At the ML-r2SCAN level, monoclinic CoPt5Cu4 (space group Pm) shows a G-modulus of 75 GPa.
At the ML-r2SCAN level, trigonal MgCrIO6 (space group P-31c) shows a G-modulus of 75 GPa.
At the ML-r2SCAN level, monoclinic Na7CN2 (space group C2/m) shows a G-modulus of 6 GPa.
At the ML-r2SCAN level, La6O8(O2) (space group P-31m) shows a G-modulus of 42 GPa.